These calculated values have been blurred a little, so none is exact

Formula	Case	Method	Remark	Result
ferroelectric orthorhombic HfO2	aluminum in place of one hafnium atom paired with a Sr_Hf substitution	approximate HSE06	the host may rearrange around Al_Hf–Sr_Hf(+3); the host may rearrange around Al_Hf(+1); the host may rearrange around Sr_Hf(+2)	energy gain upon Al_Hf(+1) + Sr_Hf(+2) → Al_Hf–Sr_Hf(+3) 1.1 eV
wurtzite GaN	B at a site normally held by Ga and F at an interstitial site on neighbouring sites	approximate HSE06	B_Ga–F_i(+1) can rearrange into a lower defect; B_Ga–F_i can rearrange into a lower defect; the host may rearrange around B_Ga–F_i(+1); F_i can rearrange into a lower defect	association energy for B_Ga(0) + F_i(+1) → B_Ga–F_i(+1) 1.41 eV